Surrogate-model predictions

With surrogate r²SCAN+rVV10, we obtain for P3̄m1 CaMg₂N₂(101̄1) covered by P4/nmm CaHI(001) a work of separation W_sep of 0.3 J/m².
Calculations on P4₂/mmc PtS(101) covered by Pnma GdAlO₃(001) with surrogate r²SCAN+rVV10 yield a work of separation W_sep of 0.9 J/m².
With surrogate r²SCAN+rVV10, we obtain for Pna2₁ ZnGeN₂(010) covered by P3̄m1 La₂O₃(011̄1) a work of separation W_sep of 1.4 J/m².
Calculations on P63/mmc Ti2GaN(0001) on Pm-3m SrTiO3(110) with surrogate r²SCAN+rVV10 (remark: this method failed a lab check: work of separation) yield a work of separation W_sep of 2.8 J/m².
Calculations on Pm3̄m NiAl(110) covered by F4̄3m NiMnSb(111) with surrogate r²SCAN+rVV10 yield a work of separation W_sep of 2.9 J/m².
With surrogate r²SCAN+rVV10, we obtain for C2/c Cu₆Sn₅(100) covered by P4₂/mnm TaO₂(100) a work of separation W_sep of 0.6 J/m².
Calculations on Fd-3m HfW2(111) on Fm-3m ScAs(100) with surrogate r²SCAN+rVV10 yield a work of separation W_sep of 3 J/m².
Calculations on P6₃/mmc BN(0001) covered by P6₃/mmc Tb(101̄0) with surrogate r²SCAN+rVV10 (remark: this method failed a lab check: work of separation) yield a work of separation W_sep of 0.6 J/m².
Calculations on Amm2 KNbO₃(010) covered by Im3̄m Li(110) with surrogate r²SCAN+rVV10 (remark: this method failed a lab check: work of separation) yield a work of separation W_sep of 1.6 J/m².
Calculations on Pm3̄m Ni₃Si(111) covered by P6/mmm YB₂(101̄1) with surrogate r²SCAN+rVV10 yield a work of separation W_sep of 3.3 J/m².
With surrogate r²SCAN+rVV10, we obtain for I4̄2d AgGaTe₂(110) covered by F4̄3m TiPtSn(110) a work of separation W_sep of 1.8 J/m².
With surrogate r²SCAN+rVV10, we obtain for P4/nmm LaOF(100) covered by P6₃/mmc AuSn(101̄1) (remark: this method failed a lab check: work of separation) a work of separation W_sep of 0.8 J/m².
With surrogate r²SCAN+rVV10, we obtain for Fm3̄m RbF(100) covered by I4/mmm Ba₂SnO₄(001) a work of separation W_sep of 0.8 J/m².
With surrogate r²SCAN+rVV10, we obtain for Cmcm HfGe₂(010) covered by Pmmn RuB₂(110) a work of separation W_sep of 3.2 J/m².
Calculations on Fm3̄m TaC(100) covered by Fd3̄m PrMg₂(111) with surrogate r²SCAN+rVV10 yield a work of separation W_sep of 2.2 J/m².
With surrogate r²SCAN+rVV10, we obtain for P6₃/mmc Lu(0001) covered by R3̄c Ni₃C(011̄2) a work of separation W_sep of 4.3 J/m².
With surrogate r²SCAN+rVV10, we obtain for P2/c InNbO₄(110) covered by Pm3̄m PdCu₃(110) (remark: this method failed a lab check: work of separation) a work of separation W_sep of 1.5 J/m².
Calculations on Fd3̄m Ti₂C(110) covered by Fm3̄m Pt(110) with surrogate r²SCAN+rVV10 yield a work of separation W_sep of 6.5 J/m².
With surrogate r²SCAN+rVV10, we obtain for Pbca HfO₂(011) covered by Pm3̄m Cu₃Au(110) (remark: this method failed a lab check: work of separation) a work of separation W_sep of 1.4 J/m².
Calculations on R3̄m RbHoSe₂(101̄1) covered by Im3̄m Na(100) with surrogate r²SCAN+rVV10 (remark: this method failed a lab check: work of separation) yield a work of separation W_sep of 0.5 J/m².
Calculations on Fd3̄m YPt₂(110) covered by R3̄c LaCuO₃(101̄4) with surrogate r²SCAN+rVV10 yield a work of separation W_sep of 3.5 J/m².
With surrogate r²SCAN+rVV10, we obtain for a film of V(110) on SrO(110) (remark: this method failed a lab check: a work of adhesion's change between two substrates) a work of separation W_sep of 2 J/m².
Calculations on Fm-3m Cu(111) on Cccm SrGa2Te4(110) with surrogate r²SCAN+rVV10 (remark: this method failed a lab check: work of separation) yield a work of separation W_sep of 1.4 J/m².
Calculations on R3̄m RbTmO₂(101̄1) covered by Immm Ti₃B₄(001) with surrogate r²SCAN+rVV10 (remark: this method failed a lab check: work of separation) yield a work of separation W_sep of 1.2 J/m².